According to ML-r2SCAN+U, monoclinic CaLaFeTaO6 (Pc) (remark: without LO-TO splitting) has a highest-frequency Γ mode without LO–TO splitting of 767 cm⁻¹.

At the ML-hybrid DFT (HSE06) level, the (100) surface plane of tetragonal Ga2GeSe (I-42d) (from the bulk band edges) shows an ionization potential (IP) of 5.1 eV.

According to an ML model of a learned potential, amorphous Se75La25 oxynitride with 24% N has a density of 4.5 g/cc.

According to an ML model of a dielectric-dependent hybrid with spin–orbit coupling, the β-(In0.375Ga0.625)2O3/β-Al0.25In0.5Ga1.25O3 interface on β-Ga2O3(001) (remark: this method failed a lab check) has a valence band step from the second layer to the first layer of 0.1 eV.

At the ML-r2SCAN with HSE06 band edges level, the yttrium vacancy in triclinic Gd2Y11NO18 (P1) (remark: further charges may be stable) shows an E(+/0) - E_VBM of 0.9 eV.

At the ML-HSE06 with spin–orbit coupling level, the In0.625Ga0.375As0.875P0.125/InAlAs (In content 50%) interface on GaAs(001) (remark: this method failed a lab check) shows a conduction band step from the first layer to the second layer of 0.5 eV.

According to ML-DFT (r2SCAN), amorphous SiO2/HfO2 with an oxide layer of 50% V and 50% Te (remark: a learned potential made the glass; this method failed a lab check; the HfO2 is largely crystalline) has a ΔVth of -0.64 V.

According to ML-r2SCAN+rVV10, monoclinic C2H2BrN3Zn (P2_1/c) has a me* of 5 m₀.

At the ML-HSE06 with spin–orbit coupling level, In0.3125Al0.6875As/In0.1875Al0.8125As on InP(110) (remark: this method failed a lab check) shows a conduction band step from the first layer to the second layer of 0.1 eV.

According to ML-r2SCAN on a learned potential's paths, Dy migration by the vacancy mechanism in DyRe2Fe10 (Immm) (path: the easiest) has a barrier height for migration of 2.2 eV.

According to ML-r2SCAN+rVV10, amorphous tungsten titanium lanthanum oxide (Ti/(W+Ti+La) = 0.35, La/(W+Ti+La) = 0.15) (remark: a learned potential made the glass) has an energy of formation from the elements of -2.8 eV atom⁻¹.

According to ML-DFT (r2SCAN), amorphous Zr–Ni–Y–B (45 at.% Zr, 29 at.% Ni, 9 at.% Y and 17 at.% B) (remark: a learned potential made the glass) has a density of 6.6 g/cc.